Estimates, from a fitted model

ML-estimated tensile modulus [GPa]:
V2Ge0.28P0.72C, 322
Al5MnGe4, 129
Al2TeS6, 38.5
Ti0.84W0.16C (#225), 492
EuCr2O4, 173
Ta0.21Pt0.79, 263
Ge2Li2Pr, 103
LiCuAsO4, 107
Gd2TiO5, 171
Mo0.93Re0.07, 338
Ce0.9V0.1O2, 196
Pt0.9Rh0.1, 184
Ba3POs2O9 (#194), 116
Mn3TiN4, 230
Rh0.0288Ti0.3312Ta0.43V0.21C, 483
Zn3Zr2O7, 182
TiAu5, 117
PdSi12, 144
TmMgCoGe2, 140
NbNiP, 275
Fe0.9Ni0.1, 182
Hf0.1Ti0.9, 120
MgSb, 58
Ga0.61Co0.93Ni0.437Au0.023, 174
VC0.176N0.704, 396
Ta0.3Fe0.7, 277
SrMg4Cu2I4, 34.6
Au0.03Ag0.97, 86
Gd0.7Ta0.3C0.994 (#225), 213
I2O7, 58
B4.222C0.92Ga0.08, 415
MnZn0.15Sn0.1667C0.3333O0.0167, 177